Machine-learning estimates for known or invented materials (not first-principles results):

We ran ML-r²SCAN on SnCaSi4O10 (#130) (temperature: 300) and found that its Tr(κL)/3 of the isotopically pure material at 300 K (BTE, r2SCAN functional) is 1.54 W/(m·K).